Task: estimate the ML-DFT-PBEsol result for the (010) surface of Cu2ScAlO4 (Pbcn).
Answer: ionization potential 4.73 eV

Q: What does ML-r2SCAN+rVV10 give for CsAg2BiS3(001) surface (P21/c)?
A: The ionization potential is 3.48 eV.

Task: estimate the ML-r2SCAN+rVV10 result for Cs2KGaP2(031) surface (Pmmn).
Answer: ionization potential 2.06 eV

Task: estimate the ML-DFT-r2SCAN result for the (101) surface of CsSc(SeO3)2 (Pnma).
Answer: ionization potential 5.41 eV

Q: What does ML-DFT-r2SCAN give for MgBe12C5N2(001) surface (I-4m2)?
A: The ionization potential is 2.82 eV.

Task: estimate the ML-r2SCAN+U result for LiB3O5(110) surface (Pna21).
Answer: ionization potential 6.96 eV

Q: What does ML-r2SCAN+rVV10 give for K4SrBr6(10-11) surface (R-3c)?
A: The ionization potential is 5.99 eV.

Q: What does ML-DFT-r2SCAN give for Ba2RuO6(10-16) surface (P-3m1)?
A: The ionization potential is 5.68 eV.

Q: What does ML-DFT-r2SCAN give for the (11-1) surface of Al7Si3P3O24 (P21/m)?
A: The ionization potential is 7.54 eV.

Q: What does ML-DFT-r2SCAN give for the (110) surface of Tl2Al2Ga2Se9 (P-4)?
A: The ionization potential is 5.76 eV.

Task: estimate the ML-DFT-r2SCAN result for Mg10TiIn5N13(001) surface (I4/mmm).
Answer: ionization potential 3.73 eV

Task: estimate the ML-r2SCAN+rVV10 result for Sr2CdSb2(130) surface (Cmc21).
Answer: ionization potential 3.52 eV